Properties predicted by machine learning for real and hypothetical materials:

Formula  Symmetry  System  Functional  Remark  Result
yttrium monoselenide/AlGaN2 (0001) Schottky junction  -  -  ML-r²SCAN with HSE06 band edges  this method failed a lab check  n-SBH 1.14 eV
Zr2MgC  #194  -  ML-r²SCAN  -  electrical resistivity at 300 K 27.0 uOhm cm
silicon aluminum magnesium oxide glass (Al/(Si+Al+Mg) = 0.34, Mg/(Si+Al+Mg) = 0.19)  -  -  ML-r²SCAN  a learned potential made the glass  formation energy -2.98 eV per atom
LaSc2Br5  #62  (101) surface  ML-r²SCAN  -  ionization potential (IP) 3.85 eV
SiYON glass (31.8 at.% Si, 3.9 at.% Y, 54 at.% O and 10.3 at.% N)  -  -  an ML model of a learned potential  -  dens. 2.68 g/cm^3
Th5P3  #129  -  ML-GGA-PBEsol  -  electrical resistivity at 300 K 29.1 uOhm cm
PbCl2-type calcium fluoride  -  (100) surface, from the bulk band edges  ML-HSE06  -  ionization potential (IP) 9.88 eV
hexagonal BaAg5 (0001)/anti-K2NiF4-type Ca4P2O (001) junction, fit 2  -  -  ML-r²SCAN+rVV10  this method failed a lab check  separation work 1.01 J m⁻²